Learned estimates of DFT results for real and hypothetical materials (not first-principles results).

With an ML model of a learned potential, we obtain for non-crystalline S0.8As0.2 a mass density (ρ) of 2.45 g cm⁻³. With an ML model of a learned potential, we obtain for non-crystalline Si0.86Sc0.14O1.93 a mass density (ρ) of 2.31 g cm⁻³. With an ML model of a learned potential, we obtain for non-crystalline Ge6S7Se77Si10 a mass density (ρ) of 3.61 g cm⁻³. Calculations on non-crystalline Al0.59Ta0.22Si0.19O1.815 with an ML model of a learned potential yield a mass density (ρ) of 4.02 g cm⁻³. Calculations on non-crystalline Si0.52Y0.48OxNy (N/(N+O) = 0.33) with an ML model of a learned potential yield a mass density (ρ) of 4.07 g cm⁻³. With an ML model of a learned potential, we obtain for non-crystalline Se88Si12 a mass density (ρ) of 3.73 g cm⁻³. With an ML model of a learned potential, we obtain for non-crystalline Mg0.43Sc0.42Al0.15O1.285 a mass density (ρ) of 3.43 g cm⁻³. Calculations on amorphous Ge30Sb47As7Se16 with an ML model of a learned potential yield a mass density (ρ) of 5.48 g cm⁻³. Calculations on amorphous Al49Si34Y17 oxide with an ML model of a learned potential yield a mass density (ρ) of 3.08 g cm⁻³. With an ML model of a learned potential, we obtain for non-crystalline Al0.39Y0.28Sr0.18Si0.15O1.485 a mass density (ρ) of 3.82 g cm⁻³. With an ML model of a learned potential, we obtain for amorphous As26Si6Sb23S45 a mass density (ρ) of 3.73 g cm⁻³. Calculations on amorphous Ge16Mg11As6Se67 with an ML model of a learned potential yield a mass density (ρ) of 3.93 g cm⁻³. Calculations on non-crystalline As19S16Se65 with an ML model of a learned potential yield a mass density (ρ) of 3.84 g cm⁻³. With an ML model of a learned potential, we obtain for amorphous Sb80Sr20 oxide a mass density (ρ) of 4.47 g cm⁻³. With an ML model of a learned potential, we obtain for non-crystalline Ge13S10Se50Si27 a mass density (ρ) of 3.27 g cm⁻³. With an ML model of a learned potential, we obtain for non-crystalline La0.37Ga0.34Mg0.29O1.355 a mass density (ρ) of 4.88 g cm⁻³. With an ML model of a learned potential, we obtain for amorphous 91.5SiO2–6.4Al2O3–2.1TiO2 (mol%) a mass density (ρ) of 2.20 g cm⁻³. Calculations on non-crystalline Si0.58Y0.22Sc0.14Al0.06O1.79 with an ML model of a learned potential yield a mass density (ρ) of 3.13 g cm⁻³. With an ML model of a learned potential, we obtain for amorphous Ge18Sb31Se26Te25 a mass density (ρ) of 5.43 g cm⁻³. Calculations on amorphous Si42Sc28Al20Ti10 oxide with an ML model of a learned potential yield a mass density (ρ) of 2.83 g cm⁻³. With an ML model of a learned potential, we obtain for non-crystalline Ge0.43Al0.3La0.27O1.715 a mass density (ρ) of 4.29 g cm⁻³. With an ML model of a learned potential, we obtain for amorphous Se21S79 a mass density (ρ) of 2.45 g cm⁻³. With an ML model of a learned potential, we obtain for amorphous Sb15As15Se52Te18 a mass density (ρ) of 4.94 g cm⁻³. Calculations on amorphous Al55P45 oxynitride with 20% N with an ML model of a learned potential yield a mass density (ρ) of 2.83 g cm⁻³. Calculations on non-crystalline La0.35Sr0.34Al0.31O1.33 with an ML model of a learned potential yield a mass density (ρ) of 4.68 g cm⁻³. Calculations on non-crystalline Sb30Se57Si13 with an ML model of a learned potential yield a mass density (ρ) of 4.47 g cm⁻³. With an ML model of a learned potential, we obtain for non-crystalline Al0.4Si0.32Ta0.28O1.94 a mass density (ρ) of 3.96 g cm⁻³. With an ML model of a learned potential, we obtain for non-crystalline Si0.56Y0.38Sr0.06OxNy (N/(N+O) = 0.1) a mass density (ρ) of 3.69 g cm⁻³. With an ML model of a learned potential, we obtain for non-crystalline Mg0.63Sr0.31Ti0.06O1.06 a mass density (ρ) of 3.61 g cm⁻³. With an ML model of a learned potential, we obtain for non-crystalline Sc0.52Si0.48O1.74 a mass density (ρ) of 3.01 g cm⁻³. Calculations on amorphous Sb22Si7S71 with an ML model of a learned potential yield a mass density (ρ) of 3.12 g cm⁻³. With an ML model of a learned potential, we obtain for SiO2-Al2O3-Sc2O3 glass (27.7 mol% Al2O3 and 7.4 mol% Sc2O3, balance SiO2) a mass density (ρ) of 2.58 g cm⁻³.